Estimated by a model fitted to DFT

* AlN, nitrogen-site oxygen neighboring aluminum-site strontium: ML-estimated HSE06 hybrid DFT binding energy of the complex (neutral pair from neutral constituents, positive means attraction) 5.71 eV
* InGaZnO4 (space group P2/m, #10), indium-site potassium neighboring zinc-site magnesium, ordered mixed crystal: surrogate HSE06 hybrid DFT binding energy of the complex (K(In)²⁺ + Mg(Zn)⁰ ⇌ (K(In)–Mg(Zn))²⁺, positive means attraction) -0.02 eV
* GaN, gallium-site yttrium neighboring the lithium interstitial: ML-HSE06 hybrid DFT binding energy of the complex (neutral pair from neutral constituents, positive means attraction) 0.11 eV
* HfZrO4 (space group Pc), interstitial Fe next to interstitial O, an ordered alloy: surrogate HSE06 hybrid DFT binding energy of the complex (Fe(i)²⁻ + O(i)²⁻ ⇌ (Fe(i)–O(i))⁴⁻, positive means attraction) 0.27 eV
* β-Si3N4 (space group P6_3/m, #176), nitrogen-site arsenic neighboring the oxygen interstitial: estimated HSE06 hybrid DFT binding energy of the complex (n-type limit, EF = Ec, positive means attraction) 0.42 eV
* alpha-Al2O3, aluminum-site beryllium neighboring aluminum-site tin: ML-estimated HSE06 hybrid DFT binding energy of the complex (Be(Al)⁺ + Sn(Al)⁺ ⇌ (Be(Al)–Sn(Al))²⁺, positive means attraction) -0.06 eV
* monoclinic HfO2, hafnium-site titanium neighboring the hydrogen interstitial: surrogate HSE06 hybrid DFT binding energy of the complex (Fermi level at the host's own trapped hole's level, positive means attraction) 0 eV
* 4H-SiC (space group P63mc), Mg on C's site next to Sc on Si's site: ML-estimated HSE06 hybrid DFT binding energy of the complex (Mg(C)⁺ + Sc(Si)⁻ ⇌ (Mg(C)–Sc(Si))⁰, positive means attraction) 1.44 eV
* BN (space group F-43m, #216), boron-site strontium neighboring boron-site titanium: ML-estimated HSE06 hybrid DFT binding energy of the complex (Sr(B)⁻ + Ti(B)⁺ ⇌ (Sr(B)–Ti(B))⁰, positive means attraction) 1.3 eV
* Si, substitutional silver neighboring substitutional sulfur: surrogate HSE06 hybrid DFT binding energy of the complex (Ag(Si)⁰ + S(Si)²⁺ ⇌ (Ag(Si)–S(Si))²⁺, positive means attraction) 1.42 eV
* GaAs, antisite arsenic on the gallium sublattice neighboring gallium-site tungsten: estimated HSE06 hybrid DFT binding energy of the complex (As(Ga)⁰ + W(Ga)⁺ ⇌ (As(Ga)–W(Ga))⁺, positive means attraction) 0.37 eV